Machine-learning estimates, not calculations

{"compound": "calcium fluoride", "space_group": "Fm3̄m, cubic", "system": "lanthanum hopping between interstitial positions, fluorite-type, q=+3", "method": "ML-r2SCAN", "migration barrier [eV]": 3.03}
{"compound": "aluminum arsenide", "system": "bromine hopping between interstitial positions, q=+1", "method": "ML-r2SCAN", "migration barrier [eV]": 1.33}
{"compound": "disilicon dinitride oxide", "space_group": "Cmc2₁, orthorhombic", "system": "iron hopping between interstitial positions, orthorhombic, q=+1", "method": "estimated r2SCAN", "migration barrier [eV]": 0.46}
{"compound": "hafnium silicate", "space_group": "I4₁/amd, tetragonal", "system": "manganese hopping between interstitial positions, zircon-type, q=+1", "method": "ML-estimated r2SCAN", "migration barrier [eV]": 0.51}
{"compound": "zirconia", "space_group": "P4₂/nmc, tetragonal", "system": "oxygen-vacancy-assisted migration of oxygen-site selenium, tetragonal, q=0", "method": "ML-r2SCAN", "migration barrier [eV]": 2.86}
{"compound": "copper", "system": "copper-vacancy-assisted migration of copper-site iron", "method": "ML-predicted r2SCAN", "migration barrier [eV]": 0.81}
{"compound": "zinc sulfide", "space_group": "F4̄3m, cubic", "system": "tantalum hopping between interstitial positions, zinc-blende, q=+1", "method": "ML-HSE06", "migration barrier [eV]": 1.23}
{"compound": "alumina", "space_group": "C2/m, monoclinic", "system": "antimony hopping between interstitial positions, θ-phase, q=+3", "method": "ML-r2SCAN", "migration barrier [eV]": 1.42}
{"compound": "zinc selenide", "system": "selenium-vacancy-assisted migration of selenium-site carbon, q=+2", "method": "surrogate HSE06", "migration barrier [eV]": 1.77}
{"compound": "BN", "space_group": "F-43m", "system": "Ge migration by the vacancy mechanism, zinc-blende, on B's site, paired with a vacancy of B, charge -2", "method": "estimated r2SCAN", "migration barrier [eV]": 3.56}
{"compound": "silicon", "system": "silicon-vacancy-assisted migration of silicon-site arsenic, q=+2", "method": "ML-estimated HSE06", "migration barrier [eV]": 1.59}
{"compound": "Sc2O3", "space_group": "Ia-3", "system": "Be migration by the interstitial mechanism, bixbyite, charge +2", "method": "ML-estimated HSE06", "migration barrier [eV]": 1.78}
{"compound": "titanium carbide", "space_group": "Fm3̄m, cubic", "system": "carbon-vacancy-assisted migration of carbon-site chromium, rock-salt", "method": "estimated r2SCAN", "migration barrier [eV]": 4.95}
{"compound": "hafnium oxide", "space_group": "Pca2₁, orthorhombic", "system": "cobalt hopping between interstitial positions, polar orthorhombic, q=-1", "method": "ML-estimated HSE06", "migration barrier [eV]": 1.18}
{"compound": "carbon", "space_group": "Fd3̄m, cubic", "system": "carbon-vacancy-assisted migration of carbon-site vanadium, diamond-cubic, q=-1", "method": "ML-r2SCAN", "migration barrier [eV]": 7.09}
{"compound": "silicon carbide", "space_group": "F4̄3m, cubic", "system": "indium hopping between interstitial positions, 3C, q=0", "method": "estimated r2SCAN", "migration barrier [eV]": 2.02}
{"compound": "silicon nitride", "space_group": "P6₃/m, hexagonal", "system": "magnesium hopping between interstitial positions, β-phase, q=0", "method": "ML-estimated r2SCAN", "migration barrier [eV]": 0.36}
{"compound": "InGaAs₂", "space_group": "P4̄m2, tetragonal", "system": "tungsten hopping between interstitial positions, ordered zinc-blende, q=0", "method": "ML-predicted r2SCAN", "migration barrier [eV]": 0.79}
{"compound": "gallium phosphide", "system": "carbon hopping between interstitial positions, q=-2", "method": "estimated HSE06", "migration barrier [eV]": 1.19}
{"compound": "beryllium oxide", "space_group": "P6₃mc, hexagonal", "system": "ruthenium hopping between interstitial positions, wurtzite, q=+1", "method": "ML-predicted r2SCAN", "migration barrier [eV]": 1.46}
{"compound": "gallium arsenide", "system": "arsenic-vacancy-assisted migration of arsenic-site chlorine, q=-1", "method": "estimated r2SCAN", "migration barrier [eV]": 2.77}
{"compound": "cobalt disilicide", "space_group": "Fm3̄m, cubic", "system": "silicon-vacancy-assisted migration of silicon-site titanium, fluorite-type", "method": "ML-estimated r2SCAN", "migration barrier [eV]": 1.99}
{"compound": "lanthanum oxide", "space_group": "P3̄m1, trigonal", "system": "oxygen-vacancy-assisted migration of oxygen-site bromine, hexagonal, q=+1", "method": "estimated r2SCAN", "migration barrier [eV]": 2.6}
{"compound": "titanium dioxide", "space_group": "I4₁/amd, tetragonal", "system": "fluorine hopping between interstitial positions, anatase, q=-1", "method": "surrogate r2SCAN", "migration barrier [eV]": 0.58}
{"compound": "tin monoxide", "space_group": "P4/nmm, tetragonal", "system": "sulfur hopping between interstitial positions, tetragonal, q=-2", "method": "estimated r2SCAN", "migration barrier [eV]": 0.57}
{"compound": "Y2O3", "space_group": "Ia-3", "system": "I migration by the vacancy mechanism, bixbyite, on O's site, paired with a vacancy of O, charge +1", "method": "ML-r2SCAN", "migration barrier [eV]": 2.88}
{"compound": "HZO", "space_group": "Pc, monoclinic", "system": "chromium hopping between interstitial positions, ordered ferroelectric, q=+3", "method": "estimated r2SCAN", "migration barrier [eV]": 2.63}
{"compound": "cadmium telluride", "system": "sulfur hopping between interstitial positions, q=-2", "method": "ML-predicted r2SCAN", "migration barrier [eV]": 1.07}
{"compound": "lanthanum aluminate", "space_group": "R3̄c, rhombohedral", "system": "silicon hopping between interstitial positions, rhombohedral, q=+2", "method": "ML-estimated r2SCAN", "migration barrier [eV]": 1.62}
{"compound": "germanium dioxide", "space_group": "P3₁21, trigonal", "system": "sulfur hopping between interstitial positions, α-quartz, q=-2", "method": "surrogate HSE06", "migration barrier [eV]": 0.47}
{"compound": "tungsten disulfide", "space_group": "P6₃/mmc, hexagonal", "system": "tantalum hopping between interstitial positions, bulk 2H, q=+3", "method": "ML-estimated r2SCAN", "migration barrier [eV]": 1.38}
{"compound": "SiGe", "space_group": "F-43m", "system": "Co migration by the interstitial mechanism, ordered zinc-blende, charge +3", "method": "estimated r2SCAN", "migration barrier [eV]": 0.92}